{"compound": "MnTcO3", "space_group": "Pnma", "method": "ML-HSE06", "optical dielectric constant": 7.07}
{"compound": "CaGaC", "space_group": "P4/nmm", "system": "(110) surface", "method": "ML-PBEsol", "E_surf [J/m2]": 0.61}
{"compound": "BPS4", "space_group": "I222", "system": "(001) surface", "method": "ML-r²SCAN+rVV10", "E_surf [J/m2]": 0.13}
{"compound": "amorphous zirconium lanthanum magnesium hafnium oxynitride (La/(Zr+La+Mg+Hf) = 0.31, Mg/(Zr+La+Mg+Hf) = 0.24, Hf/(Zr+La+Mg+Hf) = 0.11, N/(N+O) = 0.08)", "method": "ML-r²SCAN+rVV10", "remark": "a learned potential made the glass", "formation energy relative to the pure elements [eV atom⁻¹]": -3.38}
{"compound": "Zn2SiO4", "space_group": "P21/c", "method": "ML-r²SCAN", "optical dielectric constant": 3.03}
{"compound": "film of ruthenium(0001) on vanadium pentoxide (001)", "method": "ML-r²SCAN+rVV10 with HSE06 band edges", "Schottky barrier Φn [eV]": 0.48}
{"compound": "RbKGa2H8", "space_group": "P2/m", "method": "ML-r²SCAN", "hole effective mass [mₑ]": 2.54}
{"compound": "tantalum(110) contact to 1L-HfS2", "method": "ML-r²SCAN+rVV10 with HSE06 band edges", "remark": "this method failed a lab check", "Schottky barrier Φn [eV]": 0.50}
{"compound": "orthorhombic Cs4Zn3F10", "space_group": "Cmce", "method": "ML-r²SCAN", "conduction-band effective mass [mₑ]": 0.49}
{"compound": "BiAlO3", "space_group": "P4mm", "system": "Au on Al's site", "method": "ML-r²SCAN with HSE06 band edges", "remark": "further charges may be stable", "acceptor ionization energy (0/-1) [eV]": 2.00}
{"compound": "orthorhombic InAlSeS2", "space_group": "Cmc21", "system": "Nb_S defect", "method": "ML-HSE06", "remark": "further charges may be stable", "acceptor ionization energy (0/-1) [eV]": 1.89}
{"compound": "hexagonal Mn", "space_group": "P63/mmc", "system": "titanium dissolved at low concentration", "method": "ML-r²SCAN", "enthalpy of solution from the pure element [eV]": -0.30}
{"compound": "a-ZrO2–Ca3Ta interface", "method": "ML-r²SCAN", "remark": "a learned potential made the glass", "unrelaxed work of adhesion [J/m2]": 3.48}
{"compound": "BiAlO3(11-20) contacted by ditungsten carbide (101)", "method": "ML-r²SCAN+rVV10 with HSE06 band edges", "remark": "this method failed a lab check", "Schottky barrier Φn [eV]": 0.96}
{"compound": "Ba2CuS2Cl2", "space_group": "I4/mmm", "system": "(001) surface", "method": "ML-r²SCAN+rVV10", "workfunction [eV]": 4.54}
{"compound": "tetragonal BaZrN2", "space_group": "P4/nmm", "system": "Al_Zr defect", "method": "ML-HSE06", "remark": "further charges may be stable", "acceptor ionization energy (0/-1) [eV]": 0.58}